- S0.57Ge0.26Sb0.16As0.01 glass: an ML model of a learned potential density 3.5 g/cm3
- WCo5 (Cmcm): ML-DFT (r2SCAN) plasma energy ħω_p 3.4 eV
- ZnAl2O4 (Fd-3m), F on O's site, in the growth that favours it most: ML-r²SCAN with HSE06 band edges (remark: further charges may be stable) midgap formation energy 0.2 eV
- benitoite-type BaO9Si3Sn: ML-DFT (r2SCAN) high-frequency dielectric constant ε∞ 2.8